Estimates, from a fitted model

# ML-estimated enthalpy of formation [eV/atom]; ML-estimated θ_D [K]; ML-estimated melting point [kelvin]; ML-estimated indentation hardness [GPa]
KPd2Br5 is -0.85 130 655 0.97
OsGe2 is -0.10 380 1553 7.8
Eu2Be3Cl10 is -2.16 220 784 1.34
Na2B4Se is -0.51 470 1453 5.8
cubic LiClO3 (No. 198) is -0.77 360 501 1.65
VBr5 is -0.72 120 366 0.79
Cs6MgGa2Pb3O13 is -1.67 210 1184 3.06
tetragonal LuN2 (No. 139) is -1.11 390 1947 16.1
Fe2V is -0.12 490 1734 11.3
Y17Sn4 is -0.46 250 1760 1.64
Cs4AgBr2Cl3 is -1.90 130 724 0.402
Tl3Er5MoO15 is -2.69 330 1712 6.9
NW8 is -0.04 330 2839 11.0
Al5O6 is -3.19 820 1888 15.3
Fe2Sn2S7 is -0.51 270 1091 2.67
tetragonal Gd3Si2 (No. 127) is -0.80 270 1850 4.34
Ge2Sb6Te13 is -0.15 170 796 0.72
PrTl2 is -0.48 160 1304 1.20
Ca0.59Zn0.41O is -2.65 510 1887 5.7
SbF5 is -2.26 230 374 1.45
In4Cd is -0.03 120 403 0.343
Fe2Te is -0.09 220 1205 3.15
KTcS4 is -0.72 190 861 1.32
Si2Ge5C3 is 0.12 580 1460 14.7